Q: What does ML-r²SCAN with spin–orbit coupling give for orthorhombic KNb3O6(SeO3)2 (Pbcm)?
A: The conduction spin splitting is 0 meV.

Task: estimate the ML-r²SCAN result for monoclinic Ba3MnGe3 (C2/m).
Answer: least unscreened plasma energy over polarisations 0.7 eV

Q: What does ML-r²SCAN+rVV10 with HSE06 band edges give for R-3m KErS2(10-11) on R-3c Ga2O3(10-11) (remark: 4f levels left out)?
A: The conduction offset (film less substrate) is 0.9 eV.

Task: estimate the ML-r²SCAN result for monoclinic La6Rh2In (C2/m).
Answer: colour CIELAB (L*) 80

Task: estimate the ML-r²SCAN+U result for cubic Ag4MnCl6F (F-43m).
Answer: interband ε2 (3 eV) 0.54

Task: estimate the ML-r²SCAN+U result for BaCaFeO4 (P21/m).
Answer: magnetic moment 0.00 μB per atom

Task: estimate the ML-r²SCAN with spin–orbit coupling result for Al3SeBr7 (P3m1).
Answer: r2SCAN gap with the coupling 3.6 eV

Task: estimate the ML-r²SCAN result for monoclinic Sc3BiO3 (C2/m).
Answer: vibrational free energy (298 K) 15 meV/atom

Task: estimate the ML-r²SCAN result for rhombohedral Y3Rh5Bi2 (R-3c).
Answer: reflectance (dip in reflectance) 43 %

Task: estimate the ML-r²SCAN+rVV10 result for orthorhombic NaBiO2 (Ibam).
Answer: formation energy with spin-orbit coupling -1.4 eV/atom

Q: What does ML-r²SCAN+rVV10 shifted to the HSE06 gap give for YAgP2Se6 (P-31c)?
A: The direct absorption at 589 nm is 0 per μm.

Task: estimate the ML-r²SCAN result for tetragonal Y8RhIr4 (I4/mcm).
Answer: size of the spin polarisation at Fermi level 6 %

Q: What does ML-r²SCAN give for monoclinic Nb4Co5Hg2As9 (C2/m)?
A: The vibrational free energy (1000 K) is -387 meV/atom.

Task: estimate the ML-r²SCAN result for the (010) surface of orthorhombic aluminium titanate (Cmcm) (from the bulk band edges).
Answer: electron affinity 4.7 eV

Q: What does ML-r²SCAN shifted to the HSE06 gap give for hexagonal Mg8Ti3Cu3O15 (P63/mmc)?
A: The Abbe number is 11.

Task: estimate the ML-r²SCAN result for tetragonal BaScNi2 (P4/mmm).
Answer: width of hyperbolic range 0.00 eV

Task: estimate the ML-r²SCAN result for cubic ScCuAuPd (F-43m).
Answer: reflectance (dip in reflectance) 36 %

Task: estimate the ML-r²SCAN result for cubic potassium silicofluoride (Fm-3m).
Answer: mean longitudinal polar phonon 38 meV

Task: estimate the ML-r²SCAN shifted to the HSE06 gap with spin–orbit coupling result for monoclinic Tl2SrSn2Cl8 (C2).
Answer: refractive index at long wavelengths 2.0

Task: estimate the ML-r²SCAN result for SrAl2(PO4)2F2 (P212121).
Answer: largest shear thickness coupling k2 3 %

Q: What does ML-r²SCAN give for rhombohedral SrRhZn2 (R3m)?
A: The predicted band gap with spin-orbit coupling is 0.0 eV.

Q: What does ML-r²SCAN give for orthorhombic ordered Sr0.1875Ca0.8125 (Amm2)?
A: The states at the Fermi level is 1.1 per eV per atom.

Task: estimate the ML-r²SCAN result for trigonal Pd6GaP (P-3m1).
Answer: elastic constant (C13) 134 GPa

Q: What does ML-r²SCAN give for Ti4NiGePt2 (P-6m2)?
A: The mean interband ε2 from 800 to 2500 nm is 41.